Machine-learned estimates follow: all values approximate what the named method would give, and none is a calculation or measurement. Some random noise has been added.

If you need the interfacial segregation energy for Ga substituting for Si in the interfacial region of Hf2Cu/Si(100) (remark: an idealized interface), ML-estimated r2SCAN gives about -1.1 eV.
The ML-estimated HSE06 functional places the binding energy (positive if they attract) (between neutral defects) for Be on Ge's site next to Cu on Ge's site in diamond-cubic Ge (Fd-3m) at 0.2 eV.
ML-estimated r2SCAN best-site segregation energy for Al at an interstitial site at the buried interface of ScNiSi-covered Si(111) (remark: an idealized interface): -0.59 eV.
For the work of separation (relaxed separated slabs minus the joined interface, per unit area, with the impurity on its preferred side) of a film of Os(0001) on PdCoO2(01-12) with 2.9 O atoms per square nanometre at the interface (remark: this method has passed no lab check, and failed one on pairs that react), ML-estimated r²SCAN+rVV10 yields 1.98 J/m^2.
This section concerns the O interstitial where a-Tb2O3 meets Si(100) (remark: an idealized interface; a learned potential made the glass), whose interfacial segregation energy in ML-estimated r2SCAN is -1.38 eV.
For reference, the ML-estimated HSE06 binding energy for neutral defects (positive if bound) for the Ru interstitial next to the W interstitial (Ru_i–W_i) in Si-I is about 1.1 eV.
